Estimated by a model fitted to DFT

When I4/mmm Li2CN2(101) on Pnma CaZrO3(100) is calculated with ML-r2SCAN+rVV10, the work of separation W$_{sep}$ is 0.81 J m⁻².
When Nb$_2$C (100) [Pnma]/ScSb (100) [Fm-3m] is calculated with ML-r2SCAN+rVV10, the work of separation W$_{sep}$ is 2.2 J m⁻².
We ran ML-r2SCAN+rVV10 on NbN (100) [Fm-3m]/TiB (210) [Pnma] and found that its work of separation W$_{sep}$ is 4.13 J m⁻².
When HfH$_2$ (101) [I4/mmm]/LiTl (100) [Pm-3m] is calculated with ML-r2SCAN+rVV10, the work of separation W$_{sep}$ is 1.35 J m⁻².
When Pt$_5$Se$_4$ (001) [P2$_1$/c]/K$_2$PdCl$_6$ (100) [Fm-3m] is calculated with ML-r2SCAN+rVV10 (remark: this method failed a lab check: work of separation), the work of separation W$_{sep}$ is 0.33 J m⁻².
When K$_3$Bi (10-10) [P6$_3$/mmc]/4H SiC (0001)A is calculated with ML-r2SCAN+rVV10, the work of separation W$_{sep}$ is 1.17 J m⁻².
When Na$_2$PtO$_2$ (010) [Immm]/PbClF (001) [P4/nmm] is calculated with ML-r2SCAN+rVV10, the work of separation W$_{sep}$ is 0.69 J m⁻².
When In (110) [I4/mmm]/VTc (110) [Pm-3m] is calculated with ML-r2SCAN+rVV10, the work of separation W$_{sep}$ is 2.91 J m⁻².
We ran ML-r2SCAN+rVV10 on FeAl$_6$ (100) [Cmcm]/PbSe (100) [Fm-3m] (remark: this method failed a lab check: work of separation) and found that its work of separation W$_{sep}$ is 0.85 J m⁻².
We ran ML-r2SCAN+rVV10 on NiS (11-20) [R3m]/WB$_2$ (10-12) [P6$_3$/mmc] and found that its work of separation W$_{sep}$ is 2.34 J m⁻².
We ran ML-r2SCAN+rVV10 on Ca (001) bonded to orthorhombic perovskite-structured NaTaO$_3$ (001) (remark: this method failed a lab check: a work of adhesion's change between two substrates) and found that its work of separation W$_{sep}$ is 1.43 J m⁻².
We ran ML-r2SCAN+rVV10 on TaNi$_2$ (001) [I4/mmm]/W (100) [Im-3m] and found that its work of separation W$_{sep}$ is 6.09 J m⁻².
We ran ML-r2SCAN+rVV10 on TaGe$_2$ (10-10) [P6$_2$22]/SrGd$_2$O$_4$ (001) [Pnma] (remark: this method failed a lab check: work of separation) and found that its work of separation W$_{sep}$ is 1.78 J m⁻².
When V$_5$Si$_3$ (101) [I4/mcm]/YFeO$_3$ (110) [Pnma] is calculated with ML-r2SCAN+rVV10 (remark: this method failed a lab check: work of separation), the work of separation W$_{sep}$ is 2.87 J m⁻².
When NbRu (111) [P4/mmm]/CuAu$_3$ (110) [Pm-3m] is calculated with ML-r2SCAN+rVV10, the work of separation W$_{sep}$ is 3.94 J m⁻².
When NdCd (100) [Pm-3m]/LaGa$_2$ (10-12) [P6/mmm] is calculated with ML-r2SCAN+rVV10, the work of separation W$_{sep}$ is 2.28 J m⁻².
When CuPd (110) bonded to lithium niobate-structured LiTaO$_3$ (10−10) is calculated with ML-r2SCAN+rVV10 (remark: this method failed a lab check: a work of adhesion's change between two substrates), the work of separation W$_{sep}$ is 1.03 J m⁻².
When TiTc (111) [Pm-3m]/TaC (100) [Fm-3m] is calculated with ML-r2SCAN+rVV10, the work of separation W$_{sep}$ is 3.6 J m⁻².
We ran ML-r2SCAN+rVV10 on Ru (0001) [P6$_3$/mmc]/ZrSiS (001) [P4/nmm] and found that its work of separation W$_{sep}$ is 2.15 J m⁻².
When LaRh$_2$ (110) [Fd-3m]/GeTe (110) [Fm-3m] is calculated with ML-r2SCAN+rVV10 (remark: this method failed a lab check: work of separation), the work of separation W$_{sep}$ is 2.48 J m⁻².
When SnO$_2$ (100) [P4$_2$/mnm]/YAlO$_3$ (100) [Pnma] is calculated with ML-r2SCAN+rVV10, the work of separation W$_{sep}$ is 1.44 J m⁻².
When Rh$_2$P (111) [Fm-3m]/BaO (100) [Fm-3m] is calculated with ML-r2SCAN+rVV10 (remark: this method failed a lab check: work of separation), the work of separation W$_{sep}$ is 0.9 J m⁻².
We ran ML-r2SCAN+rVV10 on Bi$_2$SiO$_5$ (110) [Cmc2$_1$]/LaFeO$_3$ (100) [Pnma] and found that its work of separation W$_{sep}$ is 1.58 J m⁻².
We ran ML-r2SCAN+rVV10 on Ce (001) bonded to Al-terminated 211 MAX-structured Ta$_2$AlC (0001) (remark: this method has passed no lab check, and failed one on pairs that react) and found that its work of separation W$_{sep}$ is 2.73 J m⁻².
When Au(111) on TaN-ended Ta2N(11−21) (ε-Fe2N structure) is calculated with ML-r2SCAN+rVV10 (remark: this method has passed no lab check, and failed one on pairs that react), the work of separation W$_{sep}$ is 3.12 J m⁻².
We ran ML-r2SCAN+rVV10 on FeCo (110) [Pm-3m]/MgCu$_2$ (110) [Fd-3m] and found that its work of separation W$_{sep}$ is 3.3 J m⁻².
We ran ML-r2SCAN+rVV10 on Ti$_3$Se$_4$ (10-10) [P6$_3$/m]/TbZn (110) [Pm-3m] and found that its work of separation W$_{sep}$ is 2.01 J m⁻².
When P63/mmc Ti(10-11) on P21/m TaS3(10-2) is calculated with ML-r2SCAN+rVV10, the work of separation W$_{sep}$ is 3.58 J m⁻².
We ran ML-r2SCAN+rVV10 on Fm-3m CoSi2(110) on Fm-3m InTe(111) and found that its work of separation W$_{sep}$ is 1.6 J m⁻².
When Nb$_6$C$_5$ (11-1) [C2/m]/Sn (110) [I4$_1$/amd] is calculated with ML-r2SCAN+rVV10, the work of separation W$_{sep}$ is 2.54 J m⁻².
When Ni$_2$Si (001) [Pnma]/PtCoO$_2$ (0001) [R-3m] is calculated with ML-r2SCAN+rVV10, the work of separation W$_{sep}$ is 5.72 J m⁻².
When P63/mmc Hf(10-11) on Fm-3m LaSe(100) is calculated with ML-r2SCAN+rVV10, the work of separation W$_{sep}$ is 1.71 J m⁻².